| Crystal | Method | Interfacial energy per unit area (γ_int) [J/m2] |
|---|---|---|
| TaB₂ on a ZnS(001) substrate | ML-r2SCAN | 0.80 |